Estimated by a model fitted to DFT

With ML-estimated r2SCAN+rVV10, we obtain for Fm3̄m NbN(100) on Pnma Mg₂SiO₄(100) (remark: this method failed a lab check: work of separation) a work of separation of 1.3 J/m².
With ML-estimated r2SCAN+rVV10, we obtain for Fm-3m Co2FeAl(100) on P4/nmm ZrS(001) a work of separation of 2.08 J/m².
Calculations on I-42d CdGeAs2(100) on P63/mmc CuAlO2(10-10) with ML-estimated r2SCAN+rVV10 yield a work of separation of 0.78 J/m².
Calculations on Cmcm YSi(010) on Pnma Ni2Si(100) with ML-estimated r2SCAN+rVV10 yield a work of separation of 3.33 J/m².
With ML-estimated r2SCAN+rVV10, we obtain for Fm3̄m Al(110) on Fd3̄m HfW₂(100) a work of separation of 4.66 J/m².
Calculations on P63/mcm Y5Si3(0001) on Im-3m Li(111) with ML-estimated r2SCAN+rVV10 yield a work of separation of 1.58 J/m².
Calculations on Pnma Ir₂Si(100) on P6₃/mmc AlTi₄N₃(0001) with ML-estimated r2SCAN+rVV10 yield a work of separation of 5.89 J/m².
Calculations on Pm3̄m Ba₃SnO(100) on I4₁md NbP(103) with ML-estimated r2SCAN+rVV10 yield a work of separation of 1.75 J/m².